Estimates, from a fitted model

# ML-estimated point of fusion [K]
K₃La₄Br₁₅: 914
Li₂Zn: 592
NiGe₂H₂O₄: 861
Nb7Ir: 2253
RbZnCl3: 596
FeMg: 1208
trigonal B₂SO₂ (No. 164): 622
Cs₁.₂₃Rb₀.₇₇: 320
Ce26In9Ru8: 1098
MnNi₂: 1562
In₃Pb₂I₁₃: 587
Y₆Rh₂In: 1319
Li₅Mg₂: 516
Tl₂Si(PS₃)₂: 767
ReAgS4: 1027
K₂SBr₆: 768